Estimates, from a fitted model

For each compound: ML-estimated Poisson's ratio σ; ML-estimated thermal conductivity [W/(m K)]; ML-estimated Debye temperature [kelvins]; ML-estimated modulus of elasticity [gigapascals]
Ag3Ta2CuSe12 | 0.29 0.9 176 37
MgF1.6Br0.4 | 0.27 5.6 460 90
Mg3Al2Ge3O12 | 0.28 4.3 665 220
W0.85Hf0.15C1.007 | 0.23 34 594 548
Hf0.25Zr0.75C0.94 | 0.19 31 653 410
NdSmTa6O18 | 0.32 1.7 402 190
GdCu3 | 0.34 26 236 80
EuCaSeO | 0.25 2.4 277 90
Ta2FeCo3 | 0.31 15 351 260
Ru5SiB2 | 0.31 14 439 320
Hf2H3C3N2 | 0.27 6.0 363 110
Fe3V | 0.28 27 470 230
EuO2 (Fm-3m) | 0.30 5.7 382 150
Cd6V4Zr7N3 | 0.26 3.4 333 180
Zr4GaN3 | 0.25 11 520 270
CaAs2 | 0.25 2.0 288 70
CrAlNi | 0.27 8 489 200
ErO2Cd10H3 | 0.34 4.9 198 60
Ti3Si0.8Ge0.2C2 | 0.20 35 765 330
Lu2NiB6 | 0.18 27 632 360
Tm0.9Zn6Sn5.82Si0.18 | 0.28 20 251 80
TiCdP2Pd2 (F-43m) | 0.35 2.4 275 120
SbPd3 | 0.40 14 213 90
Pd0.6298Zn0.0402Se2 | 0.29 2.4 193 42